Machine-learning estimates, not calculations

| crystal | method | remark | result |
|---|---|---|---|
| HfO2(210) [Pca2_1]/B6O(01-12) [R-3m] | estimated r2SCAN+rVV10 | - | work per unit area to separate the interface into two free surfaces 2.9 J m-2 |
| Li(110) [Im-3m]/Y5Si3(0001) [P6_3/mcm] | estimated r2SCAN+rVV10 | - | work per unit area to separate the interface into two free surfaces 1.5 J m-2 |
| Re(0001) on a RuSi(110) (caesium chloride type) substrate | estimated r2SCAN+rVV10 | this method has passed no lab check, and failed one on pairs that react | reversible work per unit area to separate the interface into two free surfaces 4.7 J m-2 |
| SiC(110) [F-43m]/PtS2(0001) [P-3m1] | estimated r2SCAN+rVV10 | - | work per unit area to separate the interface into two free surfaces 0.6 J m-2 |
| Cr(110) [Im-3m]/InAs(100) [F-43m] | estimated r2SCAN+rVV10 | this method failed a lab check: work of separation | work per unit area to separate the interface into two free surfaces 2.3 J m-2 |
| Ba3SnO(100) [Pm-3m]/CaMg2Sb2(0001) [P-3m1] | estimated r2SCAN+rVV10 | this method failed a lab check: work of separation | work per unit area to separate the interface into two free surfaces 1.1 J m-2 |
| Ag(001) on a NbSi2(0001) (C40 type) substrate | estimated r2SCAN+rVV10 | this method has passed no lab check, and failed one on pairs that react | reversible work per unit area to separate the interface into two free surfaces 2.3 J m-2 |
| W2C(010) [Pbcn]/YB12(111) [Fm-3m] | estimated r2SCAN+rVV10 | - | work per unit area to separate the interface into two free surfaces 5.5 J m-2 |
| PdSi(011) [Pnma]/TiSi2(010) [Cmcm] | estimated r2SCAN+rVV10 | - | work per unit area to separate the interface into two free surfaces 2.9 J m-2 |
| Ni3S2(10-11) [R32]/Ag(110) [Fm-3m] | estimated r2SCAN+rVV10 | - | work per unit area to separate the interface into two free surfaces 1.4 J m-2 |
| ScNi2(110) [Fd-3m]/Sr2NBr(10-14) [R-3m] | estimated r2SCAN+rVV10 | this method failed a lab check: work of separation | work per unit area to separate the interface into two free surfaces 1.6 J m-2 |
| R-3m As(0001) on Fm-3m CaO(100) | estimated r2SCAN+rVV10 | this method failed a lab check: work of separation | work per unit area to separate the interface into two free surfaces 0.5 J m-2 |
| Cu3Au(111) on a Ni2B(112) (CuAl2 type) substrate | estimated r2SCAN+rVV10 | this method has passed no lab check, and failed one on pairs that react | reversible work per unit area to separate the interface into two free surfaces 3.5 J m-2 |
| ScSe(100) [Fm-3m]/SnF3(100) [Fm-3m] | estimated r2SCAN+rVV10 | this method failed a lab check: work of separation | work per unit area to separate the interface into two free surfaces 0.9 J m-2 |
| ThOS(001) [P4/nmm]/MoS2(0001) [P6_3/mmc] | estimated r2SCAN+rVV10 | - | work per unit area to separate the interface into two free surfaces 0.3 J m-2 |
| Ag(100) [Fm-3m]/Cu2ZnSiTe4(110) [I-42m] | estimated r2SCAN+rVV10 | this method failed a lab check: work of separation | work per unit area to separate the interface into two free surfaces 1 J m-2 |
| Fe(110) [Im-3m]/NdOCl(001) [P4/nmm] | estimated r2SCAN+rVV10 | this method failed a lab check: work of separation | work per unit area to separate the interface into two free surfaces 0.6 J m-2 |
| BAs(111)A [F-43m]/HfSe2(0001) [P-3m1] | estimated r2SCAN+rVV10 | - | work per unit area to separate the interface into two free surfaces 0.3 J m-2 |
| I4/mmm NbPd3(112) on R-3 La4Ti3O12(0001) | estimated r2SCAN+rVV10 | this method failed a lab check: work of separation | work per unit area to separate the interface into two free surfaces 1.7 J m-2 |
| NbIr(101) [P4/mmm]/ZrSi2(001) [Cmcm] | estimated r2SCAN+rVV10 | - | work per unit area to separate the interface into two free surfaces 3.8 J m-2 |
| Co2Al9(101) [P2_1/c]/Ta2C(01-11) [P-3m1] | estimated r2SCAN+rVV10 | - | work per unit area to separate the interface into two free surfaces 3.5 J m-2 |
| Rb2PtS2(011) [Immm]/BaZnOS(110) [Cmcm] | estimated r2SCAN+rVV10 | - | work per unit area to separate the interface into two free surfaces 0.8 J m-2 |
| CuAu(101) on a Li2O(110) (antifluorite type) substrate | estimated r2SCAN+rVV10 | this method failed a lab check: a work of adhesion's change between two substrates | reversible work per unit area to separate the interface into two free surfaces 1.2 J m-2 |
| Ti3AlN(100) [Pm-3m]/MgF2(100) [P4_2/mnm] | estimated r2SCAN+rVV10 | this method failed a lab check: work of separation | work per unit area to separate the interface into two free surfaces 0.5 J m-2 |